Estimated by a model fitted to DFT

| Formula | Functional | Remark | Work of separation [J/m²] |
|---|---|---|---|
| P6/mmm LaZn5(10-10) on Cmcm YGe3(001) | ML-predicted r2SCAN+rVV10 | - | 2.33 |
| Hf3AlN (010) on neodymium monoselenide (100) | ML-predicted r2SCAN+rVV10 | - | 2.14 |
| Cmcm ScGe(001) on I41/a HfGeO4(001) | ML-predicted r2SCAN+rVV10 | this method failed a lab check: work of separation | 1.88 |
| aluminum (111) in contact with niobium disilicide (11−21) | ML-predicted r2SCAN+rVV10 | this method has passed no lab check, and failed one on pairs that react | 2.69 |